rhombohedral Al3CoS6 (R3m) | ML-r2SCAN+rVV10 | hole mass 1.86 m_0
Mo(110) deposited on CaO(001) | ML-r2SCAN+rVV10 (remark: this method failed a lab check) | work of separation 1.07 J/m^2